Estimates for ideal, clean interfaces

- Ce (001) on Zr-terminated Zr₂SnC (0001) (211 MAX type): surrogate r²SCAN+rVV10 (remark: this method has passed no lab check, and failed one on pairs that react) ideal work of separation (W_sep) 2.6 J/m^2
- LaFeO₃ (100) on ScF₃ (110): surrogate r²SCAN+rVV10 separation work 1.8 J/m^2
- SrPd₂ (100) on Ni₂Ge (001): surrogate r²SCAN+rVV10 separation work 2.7 J/m^2
- R-3m KLaTe2(01-12) on R-3m KNdS2(0001): surrogate r²SCAN+rVV10 separation work 0.3 J/m^2
- CrB (010) on KAs (001): surrogate r²SCAN+rVV10 (remark: this method failed a lab check: work of separation) separation work 0.8 J/m^2
- Ta(110) on KMgF3(110) (cubic perovskite structure): surrogate r²SCAN+rVV10 (remark: this method failed a lab check: a work of adhesion's change between two substrates) ideal work of separation (W_sep) 0.8 J/m^2
- Ge₂As₂Te₅ (0001) on PtS₂ (0001): surrogate r²SCAN+rVV10 separation work 0.3 J/m^2
- Na (100) on SiC₂N₄ (100): surrogate r²SCAN+rVV10 (remark: this method failed a lab check: work of separation) separation work 0.9 J/m^2